Machine-learning estimates for materials that may not exist (not simulated directly)

1. Cs2RbNa3C6 [Pnma]: ML-r2SCAN conduction-band effective mass 1.18 m0
2. TbCuGa2 [Cmcm], (112) surface: ML-r2SCAN surface formation energy 1.24 J/m²
3. amorphous Si0.8Zr0.2O2 on 4H-SiC: ML-r²SCAN with hybrid band edges (remark: a learned potential made the glass; this method failed a lab check) ΔEc (Si0.8Zr0.2O2 relative to 4H-SiC) 2.38 eV
4. 57.5GeO2·19.8Bi2O3·22.8SiO2 glass: ML-r²SCAN+rVV10 (remark: a learned potential made the glass) per-atom formation energy -1.85 eV/atom
5. LaAu [P4/nmm, #129]: ML-r2SCAN shear modulus μ 18.0 GPa
6. NdPt2 [Fd-3m]: ML-r²SCAN+rVV10 (remark: 4f levels left out) estimated band-gap energy 0.00 eV
7. LiSc14Mn9Sn7O46 [R3, #146]: ML-r²SCAN+U shear modulus μ 68 GPa
8. Pb0.5Ca0.5HfO3–PbTi0.5Zr0.5O3 heterointerface on Ba0.5Ca0.5HfO3(001): an ML model of a dielectric-dependent hybrid + spin-orbit coupling (remark: this method failed a lab check) ΔEv (Ca0.5Pb0.5HfO3 relative to PbZr0.5Ti0.5O3) 0.06 eV